Estimates, from a fitted model

# ML-estimated bandgap [electronvolts]; ML-estimated ΔH_f [eV per atom]; ML-estimated thermal conductivity [W/(m K)]; ML-estimated Vickers hardness [GPa]; ML-estimated point of fusion [kelvins]
Tl2Hf(AsSe3)2 = 1.1, -0.57, 0.499, 0.73, 866
Ho0.02Bi1.98Se3 = 0.35, -0.30, 1.02, 1.2, 1010
TeFeO3 = 2.9, -1.3, 1.97, 4.0, 1156
ordered BaCaAl2S5 = 4.0, -1.9, 1.07, 3.2, 1462
trigonal P2Pd3S7.95Se0.05 (P-3m1) = 2.1, -0.38, 3.06, 1.8, 871
triclinic Y2Te2W2O13 (P-1) = 3.7, -2.4, 1.72, 4.7, 1414
TaBa2Se3 = 0.74, -1.7, 0.87, 2.0, 1706
Al4Na2Te7 = 2.3, -0.75, 1.10, 1.4, 979